Rough figures, taken from calculations and perturbed at random.

If you need the transition level above valence band (0/-2) for a complex of substitutional F on the O site and a N-on-O antisite defect (F_O–N_O) in sinoite (Si2N2O) (remark: F_O–N_O(-2) has rearranged away from the named sites), approximate r2SCAN gives 3.54 eV.
For a complex of a vacancy on the In sublattice and interstitial H (V_In–H_i) in cubic In2O3 (remark: the host may rearrange around v_In–H_i(+1)), the metastable transition level above valence band (+1/0) at the approximate HSE06 level of theory is 1.74 eV.
With approximate r2SCAN, the segregation energy (from the interior of In0.5Ga0.5P) for the Be-for-Ga or Be-for-In substitution at the heterointerface of In0.5Ga0.5P on (001)-oriented GaAs (1.56×10¹⁴ cm⁻²) is about -0.28 eV.
In the case of a NbRuSb(110)/cubic HfO2(110) heterostructure, the valence offset (film less substrate) from approximate r²SCAN+rVV10 with HSE06 band edges is about 3.07 eV.
Note that the approximate r2SCAN segregation energy (from the interior of Si) for H as an interstitial at the interface of GaP on Si(001) (1.69×10¹⁴ per cm²) is -0.06 eV.
The short answer is that the approximate r2SCAN segregation energy (from the interior of GaAs) for Fe in place of Ga or In at the interface of In0.25Ga0.75As on GaAs(001) (1.56×10¹⁴ per cm²) is about -0.10 eV.
Density functional theory with approximate r²SCAN+rVV10 puts the work of separation for cubic BN(100) on LaSeF(10-10) at about 1.67 J/m².
